{"formula": "Br in Co at 450 K", "xc": "ML-r2SCAN meta-GGA", "free energy of segregation to grain boundaries [eV]": -1.3}
{"formula": "Pd with Tl in solid solution (550 K)", "xc": "ML-r2SCAN meta-GGA", "free energy of segregation to grain boundaries [eV]": -0.3}
{"formula": "Ag with Sr in solid solution (550 K)", "xc": "ML-r2SCAN meta-GGA", "free energy of segregation to grain boundaries [eV]": -0.9}
{"formula": "Ru with Pb in solid solution (450 K)", "xc": "ML-r2SCAN meta-GGA", "free energy of segregation to grain boundaries [eV]": -1.0}
{"formula": "Al with W in solid solution (700 K)", "xc": "ML-r2SCAN meta-GGA", "free energy of segregation to grain boundaries [eV]": -0.4}
{"formula": "Pd with Hg in solid solution (900 K)", "xc": "ML-r2SCAN meta-GGA", "free energy of segregation to grain boundaries [eV]": -0.2}
{"formula": "Cu with Mg in solid solution (650 K)", "xc": "ML-r2SCAN meta-GGA", "free energy of segregation to grain boundaries [eV]": -0.5}
{"formula": "Ta with I in solid solution (700 K)", "xc": "ML-r2SCAN meta-GGA", "free energy of segregation to grain boundaries [eV]": -1.2}
{"formula": "Al with Se in solid solution (800 K)", "xc": "ML-r2SCAN meta-GGA", "free energy of segregation to grain boundaries [eV]": -0.9}
{"formula": "Al with Sc in solid solution (550 K)", "xc": "ML-r2SCAN meta-GGA", "free energy of segregation to grain boundaries [eV]": -0.4}
{"formula": "Ni with K in solid solution (700 K)", "xc": "ML-r2SCAN meta-GGA", "free energy of segregation to grain boundaries [eV]": -2.0}
{"formula": "Al with Ba in solid solution (700 K)", "xc": "ML-r2SCAN meta-GGA", "free energy of segregation to grain boundaries [eV]": -2.2}
{"formula": "Al with Ga in solid solution (700 K)", "xc": "ML-r2SCAN meta-GGA", "free energy of segregation to grain boundaries [eV]": -0.2}
{"formula": "Pt with H in solid solution (800 K)", "xc": "ML-r2SCAN meta-GGA", "free energy of segregation to grain boundaries [eV]": -0.1}
{"formula": "Al with Ir in solid solution (750 K)", "xc": "ML-r2SCAN meta-GGA", "free energy of segregation to grain boundaries [eV]": -0.6}
{"formula": "I in Al at 750 K", "xc": "ML-r2SCAN meta-GGA", "free energy of segregation to grain boundaries [eV]": -1.8}
{"formula": "Ni with Br in solid solution (450 K)", "xc": "ML-r2SCAN meta-GGA", "free energy of segregation to grain boundaries [eV]": -1.3}
{"formula": "Rh with Zr in solid solution (400 K)", "xc": "ML-r2SCAN meta-GGA", "free energy of segregation to grain boundaries [eV]": -0.6}
{"formula": "Pt with Ti in solid solution (700 K)", "xc": "ML-r2SCAN meta-GGA", "free energy of segregation to grain boundaries [eV]": 0.0}
{"formula": "Mo with Fe in solid solution (500 K)", "xc": "ML-r2SCAN meta-GGA", "free energy of segregation to grain boundaries [eV]": -0.7}
{"formula": "Fe dissolved in Co (hcp) at 800 K", "xc": "ML-r2SCAN meta-GGA", "free energy of segregation to grain boundaries [eV]": -0.1}
{"formula": "Al with Mo in solid solution (750 K)", "xc": "ML-r2SCAN meta-GGA", "free energy of segregation to grain boundaries [eV]": -0.3}
{"formula": "Ga in Ti at 900 K", "xc": "ML-r2SCAN meta-GGA", "free energy of segregation to grain boundaries [eV]": -0.3}
{"formula": "Ni with Bi in solid solution (450 K)", "xc": "ML-r2SCAN meta-GGA", "free energy of segregation to grain boundaries [eV]": -1.2}